Estimated by a model fitted to DFT

Calculations on Sr₂Sn(101) with a SrWO₄(101) overlayer with surrogate r²SCAN+rVV10 yield a work of separation of 1.33 J/m².
Calculations on IrO₂(110) with a V₃B₄(001) overlayer with surrogate r²SCAN+rVV10 yield a work of separation of 4.46 J/m².
With surrogate r²SCAN+rVV10, we obtain for KLaTe₂(101̄4) with a PbSe(100) overlayer a work of separation of 0.46 J/m².
With surrogate r²SCAN+rVV10, we obtain for SnSb₂Te₄(0001) with an YZn(111) overlayer (remark: this method failed a lab check: work of separation) a work of separation of 2.34 J/m².